Machine-learning estimates, not calculations

Formula	Method	Ideal work of separation [J/m^2]
Pm-3m ThTe(110) on Pm-3n Mo3Ge(110)	ML-predicted r2SCAN+rVV10	3.3
Imma BaAg2(011) on P-6m2 NbN(10-10)	ML-predicted r2SCAN+rVV10	1.5